{"formula": "SnGeSe4", "sg": "P4122", "case": "Se vacancy", "xc": "ML-hybrid DFT (HSE06)", "remark": "further charges may be stable", "(0/−) CTL above the VBM [eV]": 0.99}
{"formula": "amorphous Zr85B12P3", "xc": "ML-DFT (r2SCAN)", "remark": "a learned potential made the glass", "energy of formation [eV/atom]": -0.09}
{"formula": "Sc2CrN4 (scandium chromium nitride)", "sg": "Pnma", "case": "(100)-oriented surface, from the bulk band edges", "xc": "ML-DFT (r2SCAN)", "VBM depth below vacuum [eV]": 5.18}
{"formula": "a-SeS (atomic ratio Se:S = 78:22)", "xc": "ML-hybrid DFT (HSE06)", "remark": "a learned potential made the glass", "estimated bandgap without tail states [eV]": 2.40}
{"formula": "CsLi2GdTe6 (cesium lithium gadolinium telluride)", "sg": "P2_12_12_1", "xc": "ML-HSEsol", "estimated energy gap [eV]": 1.16}
{"formula": "PdZrF8 (palladium zirconium fluoride)", "sg": "C2/c", "xc": "ML-r2SCAN+rVV10", "formation energy from the elements [eV/atom]": -2.69}
{"formula": "monolayer SnS on Sc(10-10)", "xc": "ML-r2SCAN+rVV10 with HSE06 band edges", "remark": "this method failed a lab check", "n-SBH [eV]": 0.80}
{"formula": "InSnSb (indium tin antimonide)", "sg": "I-4m2", "xc": "ML-r2SCAN+rVV10", "intraband plasma frequency [eV]": 3.77}
{"formula": "Ca6TiO8", "sg": "Fm-3m", "case": "Zr on Ti's site", "xc": "ML-hybrid DFT (HSE06)", "remark": "further charges may be stable", "(+/0) CTL above the VBM [eV]": 0.55}
{"formula": "AlGaS3", "sg": "Cmc21", "case": "neutral S vacancy, S-rich", "xc": "ML-HSE06+D3", "formation energy [eV]": 2.77}
{"formula": "MgNb5 intermetallic", "sg": "P-6m2", "xc": "ML-DFT (r2SCAN)", "estimated energy gap [eV]": 0.00}
{"formula": "CsAg3Se2 (cesium silver selenide)", "sg": "C2/m", "case": "at T = 300 K", "xc": "ML-DFT (r2SCAN)", "isotopically pure κph [W/(m·K)]": 0.35}